Estimated by a model fitted to DFT

Crystal & Symmetry & Case & Theory & Result \\
\hline
c-elemental silicon & - & titanium-sodium pair ($\mathrm{Ti_{Si}}$–$\mathrm{Na_{i}}$) & ML-predicted HSE06 & complex binding energy (positive if bound) for Fermi level in the middle of the gap 0.18 eV \\
HfO$_2$ (hafnium(IV) oxide) & Pca2$_1$, orthorhombic & silver-nitrogen pair ($\mathrm{Ag_{Hf}}$–$\mathrm{N_{i}}$) & ML-estimated HSE06 & complex binding energy (positive if bound) for neutral pair from neutral constituents 4.21 eV \\
ceria (ceric oxide) & Fm$\bar{3}$m, cubic & fluorine-nitrogen pair ($\mathrm{F_{O}}$–$\mathrm{N_{O}}$) & estimated HSE06 & complex binding energy (positive if bound) for $\mathrm{F_{O}}^{1+}$ + $\mathrm{N_{O}}^{4+}$ → ($\mathrm{F_{O}}$–$\mathrm{N_{O}}$)$^{5+}$ -0.34 eV \\
monoclinic zirconium(IV) oxide & P2$_1$/c, monoclinic & vacancy-copper pair ($\mathrm{V_{Zr}}$–$\mathrm{Cu_{i}}$) & ML-estimated HSE06 & complex binding energy (positive if bound) for $\mathrm{V_{Zr}}^{4-}$ + $\mathrm{Cu_{i}}^{1+}$ → ($\mathrm{V_{Zr}}$–$\mathrm{Cu_{i}}$)$^{3-}$ 2.79 eV \\
β-carborundum & - & chromium-nickel pair ($\mathrm{Cr_{i}}$–$\mathrm{Ni_{i}}$) & ML-estimated HSE06 & complex binding energy (positive if bound) for Fermi level at the conduction band minimum 0.76 eV \\
alpha-Al2O3 & R-3c & vacancy of Al next to interstitial Mn & ML-HSE06 & complex binding energy (positive if bound) for Fermi level at the conduction band minimum 0.1 eV \\
wurtzite GaN & P63mc & B on Ga's site next to interstitial Co & estimated HSE06 & complex binding energy (positive if bound) for $\mathrm{B_{Ga}}^{0}$ + $\mathrm{Co_{i}}^{1+}$ → ($\mathrm{B_{Ga}}$–$\mathrm{Co_{i}}$)$^{1+}$ 0.78 eV \\
low quartz (silicon(IV) oxide) & - & lithium-sodium pair ($\mathrm{Li_{i}}$–$\mathrm{Na_{i}}$) & ML-predicted HSE06 & complex binding energy (positive if bound) for Fermi level at the conduction band minimum 0.17 eV \\
wurtzite AlN & P63mc & B on Al's site next to Fe on Al's site & ML-predicted HSE06 & complex binding energy (positive if bound) for $\mathrm{B_{Al}}^{0}$ + $\mathrm{Fe_{Al}}^{1-}$ → ($\mathrm{B_{Al}}$–$\mathrm{Fe_{Al}}$)$^{1-}$ 0.24 eV \\
bixbyite diindium trioxide & - & calcium-tungsten pair ($\mathrm{Ca_{In}}$–$\mathrm{W_{In}}$) & ML-HSE06 & complex binding energy (positive if bound) for $\mathrm{Ca_{In}}^{1-}$ + $\mathrm{W_{In}}^{3+}$ → ($\mathrm{Ca_{In}}$–$\mathrm{W_{In}}$)$^{2+}$ 1.35 eV \\
InGaZnO4 & P2/m & Be on In's site next to Zr on In's site, an ordered alloy & surrogate HSE06 & complex binding energy (positive if bound) for $\mathrm{Be_{In}}^{0}$ + $\mathrm{Zr_{In}}^{1+}$ → ($\mathrm{Be_{In}}$–$\mathrm{Zr_{In}}$)$^{1+}$ 0.18 eV \\
h-boron nitride & - & tungsten-zirconium pair ($\mathrm{W_{B}}$–$\mathrm{Zr_{B}}$) & estimated HSE06 & complex binding energy (positive if bound) for $\mathrm{W_{B}}^{1-}$ + $\mathrm{Zr_{B}}^{1-}$ → ($\mathrm{W_{B}}$–$\mathrm{Zr_{B}}$)$^{2-}$ 1.06 eV \\
tetragonal germanium(IV) oxide & - & copper-magnesium pair ($\mathrm{Cu_{Ge}}$–$\mathrm{Mg_{Ge}}$) & surrogate HSE06 & complex binding energy (positive if bound) for $\mathrm{Cu_{Ge}}^{2-}$ + $\mathrm{Mg_{Ge}}^{2-}$ → ($\mathrm{Cu_{Ge}}$–$\mathrm{Mg_{Ge}}$)$^{4-}$ -1.12 eV \\
rock-salt magnesium monoxide & - & yttrium-chromium pair ($\mathrm{Y_{Mg}}$–$\mathrm{Cr_{i}}$) & ML-HSE06 & complex binding energy (positive if bound) for neutral pair from neutral constituents 0.71 eV \\
wurtzite zinc monoxide & P6$_3$mc, hexagonal & indium-fluorine pair ($\mathrm{In_{Zn}}$–$\mathrm{F_{i}}$) & ML-HSE06 & complex binding energy (positive if bound) for $\mathrm{In_{Zn}}^{1+}$ + $\mathrm{F_{i}}^{0}$ → ($\mathrm{In_{Zn}}$–$\mathrm{F_{i}}$)$^{1+}$ 0.14 eV \\